# Output of a DFT surrogate for real and hypothetical materials (not first-principles results)

## AuBiAl3Dy9O20 (R-3, #148)
ML-HSE06 hybrid DFT results
remark: 4f levels left out
predicted Eg: 3.12 eV

## Rh8Al2Te (C2/m), (51-1) surface
an ML model of the study of adsorption in HSE06+D4 (starting from r²SCAN's structures) results
adsorption energy E_ads of OH calculated using HSE06 with the D4 dispersion correction: -0.30 eV

## Ti6InBi (Pm-3), (211) surface
ML-r2SCAN meta-GGA results
E_surf: 1.57 J/m^2

## Fe3VZr2 (R-3m, #166)
ML-r2SCAN meta-GGA results
ΔHf: -0.12 eV atom⁻¹

## Ag2HgGeTeS3 (Cm)
ML-HSE06 with spin-orbit coupling where it matters, averaged at 300 K, over all directions results
direction-averaged hole mass from HSE06: 0.68 m₀

## Ni3Pd8Pt4Rh12 (P-31m)
ML-r2SCAN meta-GGA results
predicted Eg: 0.00 eV

## CoGe2Sb2 (R3m, #160)
ML-r²SCAN+rVV10 results
predicted Eg: 0.00 eV

## V2NAs(0001) (P63/mmc, #194)
an ML model of the study of adsorption in HSE06+D4 (starting from r²SCAN's structures) results
adsorption energy E_ads of CO calculated using HSE06 with the D4 dispersion correction: -1.94 eV

## In0.6875Ga0.3125P/In0.0625Al0.9375P on InP(001)
ML-HSE06 with spin–orbit coupling results
remark: this method failed a lab check
Ev(In0.6875Ga0.3125P) - Ev(In0.0625Al0.9375P): 0.22 eV

## Sc3Au gate electrode on a-SiO2
ML-r2SCAN meta-GGA results
remark: a learned potential made the glass
work of separation with slabs frozen at the interface geometry: 3.26 J/m^2

## PtYbH3 (Pm-3m, #221)
ML-r2SCAN meta-GGA results
electrical resistivity at 300 K: 9.2 μΩ cm

## Tc2Ga2ZnAl9Tm (R3, #146)
ML-r2SCAN meta-GGA results
intraband plasma frequency: 2.39 eV

## MgLa3O6 (R-3, #148)
ML-r2SCAN meta-GGA results
modulus of rigidity: 32.9 GPa

## Fm-3m YB12(111) on R3m MoS2(0001)
ML-r²SCAN+rVV10 results
remark: this method failed a lab check
work of separation W_sep: 0.64 J/m^2

## Pd5Mg2Si3 (Cmc21, #36)
ML-r2SCAN meta-GGA results
predicted Eg: 0.00 eV

## RuCrNb2 (P4/mmm, #123)
ML-r2SCAN meta-GGA results
ΔHf: -0.14 eV atom⁻¹

## Ag2 Er1 Se4 Tb1 (Cmm2, No. 35), Ti dopant on a Tb site
ML-HSE06 hybrid DFT results
remark: further charges may be stable; 4f levels left out
ε(+1/0) − Ev: 0.39 eV

## Pnma Ni2Ge(001) on F-43m LiAlGe(110)
ML-r²SCAN+rVV10 results
remark: this method failed a lab check
work of separation W_sep: 2.49 J/m^2

## YBi3Te3P4Pd3 (P-3m1)
ML-r2SCAN meta-GGA results
remark: without LO-TO splitting
top zone-centre optical mode: 365 cm⁻¹

## Zr3ScC4(107) (I4/mmm, #139)
ML-r2SCAN meta-GGA results
work function Φ: 4.10 eV

## Ir3KGe2 (P63/mmc, #194)
ML-r2SCAN meta-GGA results
predicted Eg: 0.00 eV

## amorphous B2O3-SiO2-Al2O3 (43.1 mol% B2O3 and 10.8 mol% Al2O3, balance SiO2)
ML-r²SCAN with HSE06's shift results
remark: a learned potential made the glass; this method failed a lab check
predicted band gap energy by the Tauc method: 7.62 eV

## amorphous Si60Co28Zr12 oxide
ML-r²SCAN+rVV10 results
remark: a learned potential made the glass
mass density: 3.13 g/cm3

## Ag15As6Au3S4O8 (I-4m2, #119)
ML-HSE06 hybrid DFT results
ΔHf: -0.32 eV atom⁻¹